Rough figures, taken from calculations and perturbed at random

[approximate HSE06] 4H-SiC, nearest-neighbour configuration of the Be-on-Si substitution and the Be-on-Si substitution (remark: Be_Si–Be_Si can rearrange into a lower defect): CBM-referenced depth of ε(-1/-2) = 2.09 eV
[approximate HSE06] wurtzite GaN, As atom occupying a N site next to a N_i interstitial (remark: As_N–N_i(-1) is lower with its parts further apart): location of ε(0/-1) above the valence band edge = 3.24 eV
[approximate HSE06] HfZrO4 (space group Pc), nearest-neighbour configuration of one F atom in place of a host O atom and one W atom in place of a host Hf atom, an ordered alloy (remark: some electrons of F_O–W_Hf(-2) may be the host's own; some electrons of F_O–W_Hf(-5) may be the host's own; F_O–W_Hf(-5) may not be converged): E_C − ε(-2/-5) = 0.7 eV
[approximate HSE06] fluorite CaF2, Y on Ca's site next to a vacancy of Ca (remark: the host may rearrange around Y_Ca–v_Ca(+1)): +1/0 charge-state transition energy above the VBM = 1.12 eV
[approximate HSE06] monoclinic Ga2O3, Cl on O's site next to Ti on Ga's site: binding energy for Cl_O(+1) + Ti_Ga(+1) → Cl_O–Ti_Ga(+2) = -0.65 eV
[approximate HSE06] zinc-blende GaAs, B_Ga-Se_As complex (remark: at or just beyond a band edge in HSE06): +1/0 ionization level above the VBM = 1.25 eV
[approximate HSE06] bixbyite In2O3, 1NN complex of one N atom in place of a host O atom with Zr on the In sublattice (remark: N_O–Zr_In(+5) may not be converged; N_O–Zr_In(+3) has rearranged away from the named sites): thermodynamic charge transition level (+5/+3) from the valence band = 0.52 eV
[approximate r2SCAN] zinc-blende BAs, interstitial Ge atom in the +2 charge state (remark: In r2SCAN a form with the displaced host atom further from the guest, or the host further rearranged, lies up to 0.7 eV below the lowest compact form): migration barrier (in all three dimensions) = 1.51 eV
[approximate HSE06] monoclinic ZrO2 (space group P21/c), Sc_Zr substitution beside Ca substituting for Zr (remark: the host may rearrange around Ca_Zr–Sc_Zr(0); the host may rearrange around Ca_Zr–Sc_Zr(-1)): 0/-1 thermodynamic level below the CBM = 3.65 eV
[approximate r2SCAN] GaSb (space group F-43m), vacancy-assisted Mg on Ga sites (with V_Ga), q = -4, zinc-blende (remark: The guest and the vacancy have formal charges of one sign, so they may repel, and be kept together only by the definition; In r2SCAN a form with the empty site further from the guest, or the host further rearranged, lies up to 0.1 eV below the lowest compact form; The r2SCAN search in 128 sites also met a path whose top is at only about 1.6 eV): migration barrier (in all three dimensions) = 1.48 eV
[approximate HSE06] monoclinic HfO2, Sc_Hf-W_Hf pair: binding energy of the +2 complex = 0 eV
[approximate r2SCAN] zinc-blende InP, interstitially diffusing La in charge state +3: migration barrier (in all three dimensions) = 1.08 eV